# Estimates from a network trained on simulations for known or invented materials (not first-principles results)

Crystal	Method	Remark	Work of interfacial separation [J/m^2]
cubic tantalum nitride (100) with a monoclinic gallium oxide (100) overlayer	ML-r2SCAN+rVV10	this method failed a lab check	1.87
Pm-3m AuZn(111) on P4/mmm Ca3BN3(110)	ML-r2SCAN+rVV10	this method failed a lab check	1.55
face-centered cubic palladium(100) with a CaF2-type nickel disilicide (110) overlayer	ML-r2SCAN+rVV10	this method failed a lab check	4.36
Pnnm NiSb2(110) on I-42d CuGaS2(110)	ML-r2SCAN+rVV10	this method failed a lab check	0.75